Bi in Ag at 850 K was studied in ML-DFT-r2SCAN, where its intergranular segregation free energy equals -0.30 eV.